These calculated values have been blurred a little, so none is exact

With approximate r2SCAN, we obtain for Br_int carrying total charge -1 in α-quartz SiO2 (remark: The lowest form's or the saddle's largest moves, in the smaller cell and then in HSE06, add up to over 0.8 Å, so HSE06's value is less sure) a diffusion barrier (along [0 0 1]) of 0.2 eV.